Surrogate-model predictions (not calculations)

Q: What does ML-HSE06 + spin-orbit coupling give for the AlAs₀.₁₈₇₅P₀.₁₈₇₅Sb₀.₆₂₅–GaAs₁₋ₓSbₓ (x = 0.875) heterointerface, strained to InP (110) (remark: this method failed a lab check)?
A: The barrier height for electrons going from AlAs₀.₁₈₇₅P₀.₁₈₇₅Sb₀.₆₂₅ to GaAs₀.₁₂₅Sb₀.₈₇₅ is -0.02 eV.

Task: estimate the ML-DFT-r2SCAN result for the Sc-Mg-Rh compound Sc₂MgRh₃ in P4/mmm, No. 123.
Answer: compression modulus 140 GPa

Task: estimate the ML-DFT-HSE06 result for P9H7ClN2O2 in P-1.
Answer: predicted bandgap energy 3.07 eV

Q: What does ML-r2SCAN+rVV10 give for amorphous In68Ga14Zn11Zr7 oxide (remark: a learned potential made the glass)?
A: The per-atom formation energy is -1.94 eV per atom.

Q: What does ML-DFT-PBEsol give for the Ce₂CCo(110) surface in P4/mmm, No. 123?
A: The work function φ is 2.64 eV.

Task: estimate the ML-r2SCAN, quasi-harmonic to first order result for Y6Cr4Ga2N9 in P2.
Answer: αV/3 at 300 K (r2SCAN) 8.0 ppm/°C

Task: estimate the ML-DFT-r2SCAN result for AmTaO4 in I41/a.
Answer: high-frequency relative permittivity 4.85

Q: What does ML-r2SCANh give for the strontium calcium zinc arsenide SrCaZn₂As₃ in C2/m, No. 12?
A: The low-frequency dielectric constant is 17.4.

Task: estimate the ML-DFT-r2SCAN result for a (111)-oriented surface of potassium lithium aluminum oxide K₂LiAlO₃ in Cmme, No. 67.
Answer: ionization potential (IP) 3.12 eV

Q: What does ML-r2SCAN+U give for the lithium vanadium fluoride Li₂VF₄ in P3̄1m, No. 162?
A: The effective mass of electrons is 0.68 mₑ.

Task: estimate the ML-r2SCAN with HSE06's shift result for a-Si₀.₇₁Zr₀.₂₃Ca₀.₀₆O₁.₉₄ (remark: a learned potential made the glass; this method failed a lab check).
Answer: predicted E_Tauc 5.95 eV

Q: What does ML-r2SCAN with hybrid band edges give for a GaN channel with an Al₀.₉Ti₀.₁O₁.₄₅ dielectric (remark: a learned potential made the glass; this method failed a lab check)?
A: The conduction band discontinuity (Al₀.₉Ti₀.₁O₁.₄₅ relative to GaN) is 2.20 eV.

Task: estimate the ML-r2SCAN+rVV10 with HSE06 band edges result for a tellurium substitutional on bismuth in barium bismuth indium selenide Ba₂BiInSe₅ in Cmc2₁, No. 36 (remark: further charges may be stable).
Answer: transition level ε(0/+1) measured from the VBM 1.12 eV

Q: What does ML-DFT-r2SCAN give for ZrO₂ covered by Ag₃Lu (remark: a learned potential made the glass; this method failed a lab check)?
A: The effective gate work function φm,eff is 3.67 eV.

Task: estimate the ML-r2SCAN+rVV10 with HSE06 band edges result for the cubic HfPdSn(110)/tetragonal MnO₂(100) interface.
Answer: barrier height for holes going from HfPdSn to MnO₂ 1.48 eV

Task: estimate the ML-DFT-r2SCAN result for Na₇O₂(PO₄) in R3̄m, No. 166.
Answer: effective mass of electrons 0.48 mₑ

Task: estimate the ML-DFT-r2SCAN result for the interface between ZrMo₂ and Ge(110).
Answer: areal energy density of the interface 0.05 J m-2

Q: What does ML-DFT-r2SCAN give for Ca2TaWN5 in Cmc21?
A: The low-frequency dielectric constant is 28.1.

Task: estimate the ML-r2SCAN+rVV10 result for the thallium tantalum sulfide Tl₂TaS₅ in C2/m, No. 12.
Answer: E_form -0.68 eV per atom

Task: estimate the ML-DFT-PBEsol result for the SiBeP(210) surface in Pnma, No. 62.
Answer: surface energy per unit area 0.80 J m-2

Q: What does ML-DFT-PBEsol give for the Y-Ni-Sn compound YNi₄Sn₂ in I4/mcm, No. 140?
A: The electrical resistivity at 300 K is 31.7 μΩ-cm.

Q: What does ML-DFT-r2SCAN give for HfO₂ covered by crystalline Tc, with 4.5 interfacial O atoms per nm² (remark: a learned potential made the glass)?
A: The ideal work of separation with unrelaxed surfaces is 2.30 J m-2.

Task: estimate the ML-DFT-r2SCAN result for a (21̄1̄1)-oriented surface of Mg-Cu compound Mg₆Cu in P3̄1c, No. 163.
Answer: surface energy per unit area 0.76 J m-2

Q: What does ML-r2SCAN+rVV10 with HSE06 band edges give for the hexagonal InN(112̄0)/cubic LaAlO₃(110) interface?
A: The barrier height for holes going from InN to LaAlO₃ is 1.61 eV.

Q: What does ML-r2SCAN+rVV10 give for glassy silicon germanium barium oxide (Ge/(Si+Ge+Ba) = 0.34, Ba/(Si+Ge+Ba) = 0.13) (remark: a learned potential made the glass)?
A: The density (d) is 3.30 g/cm^3.

Task: estimate the ML-DFT-HSE06 result for the lead bismuth dysprosium oxide Pb₈BiDy₁₅O₄₀ in Cm, No. 8 (remark: 4f levels left out).
Answer: predicted bandgap energy 2.32 eV

Task: estimate the ML-r2SCAN+rVV10 result for KrCl₂ in P4₂/mnm, No. 136.
Answer: effective mass of electrons 1.26 mₑ

Q: What does ML-DFT-r2SCAN give for the sodium lead sulfide Na₂Pb₃S₄ in C2/c, No. 15?
A: The effective mass of electrons is 0.43 mₑ.

Q: What does ML-DFT-r2SCAN give for a (001)-oriented surface of calcium yttrium oxide Ca₄YO₅ in I4/m, No. 87?
A: The work function φ is 3.01 eV.

Task: estimate the ML-r2SCAN+D4 result for MoBrS in P3̄m1, No. 164.
Answer: isotopically pure average lattice thermal conductivity at 300 K (r2SCAN, BTE) 17.2 W/(m K)

Q: What does ML-DFT-r2SCAN give for La₆Co₃NiIr₂C₃ in C2, No. 5?
A: The E_form is -0.33 eV per atom.

Q: What does ML-GW (G0W0 from r2SCAN) give for the scandium tin telluride ScSnTe₃ in P3̄1m, No. 162?
A: The predicted bandgap energy is 1.05 eV.